Estimates, from a fitted model

# ML-estimated atomic volume [Å³ per atom]; ML-estimated characteristic Debye temperature [K]; ML-estimated bulk modulus [GPa]; ML-estimated Young's modulus [GPa]
Yb4Ge6Y7 | 25.0 279 68 110
KY2Ti2W2O5 | 14.00 385 145 200
HgHI | 27.9 92.5 11.5 13
KGdP2H2CO7 | 12.55 374 52 63
Ba3CdRe0.06Ir0.94O6 | 16.21 281 106 110
K4NaIO6 | 16.12 337 44.6 58
SrSi2Ir2 | 17.48 329 110 210
NaPrCo4P4 | 14.77 388 92 160
potassium palladium oxide K3PdO3 | 19.04 267 36.1 41
O5PdSrTb2 | 13.50 393 146 180
Fe2V2S2O11 (P-1, #2) | 12.40 425 65 90
La2INO9 | 14.48 307 72 72
potassium cobalt cesium oxide KCoCs4O4 | 26.1 153 25.7 25
Mn0.846Mg0.094Ge0.85Bi1.99Te5 | 30.2 161 35.4 48
LiEuPF | 17.29 323 53 80
Na5Se2I | 28.8 224 22.5 30
Pr3Rb3Sb4S16 | 26.9 206 24.9 36
nickel cerium germanide Ni2Ce2Ge3 | 19.08 300 99 130
SrCu2O1.96S0.04 | 14.82 287 81 74
C15H13I4N3Cu | 13.89 201 11.4 15
Ca2P8Ru7 (P4_2/m, #84) | 15.57 415 152 210
Rh3Mn6NaH42S2O38 | 8.86 404 43.3 47
holmium aluminum iron oxide HoAl3Fe4O12 (R32, #155) | 9.92 639 210 260
Ga2CaB2O7 (Cmcm, #63) | 11.08 488 97 110
Sc3CoO | 15.71 405 117 140
NiCaCO3F2 | 10.91 478 82 110
KNd2IrO6 | 14.21 332 105 110
Ca6H2Ir3O13 | 12.04 359 106 110
rubidium copper bromide Rb3Cu2Br7 | 31.8 130 14.9 17
Li6CeHoBi4 intermetallic | 23.0 227 41.3 66
TlGe3N3O | 15.20 337 82 120
ZnH5C5IN3O2 | 12.93 227 11.9 18